Rough figures, taken from calculations and perturbed at random.

Estimated metastable (-1/-2) level relative to the valence band maximum for Ge on Zr's site next to a vacancy of Zr in monoclinic ZrO2 (P21/c) (remark: the host may rearrange around Ge_Zr–v_Zr(-2)) (approximate hybrid DFT (HSE06)): 2.28 eV.
The approximate hybrid DFT (HSE06) functional places the metastable (+3/+2) level relative to the valence band maximum for Cl on O's site next to interstitial H in monoclinic ZrO2 (P21/c) at 0.65 eV.
If approximate hybrid DFT (HSE06) is used for N substituting for O in C-type scandium oxide, the resulting metastable (+4/+3) level relative to the valence band maximum is 2.2 eV.
Applied to N substituting for O adjacent to N substituting for O in cubic scandium oxide, approximate DFT (r2SCAN) gives the metastable (-1/-2) level relative to the valence band maximum as 2.03 eV.
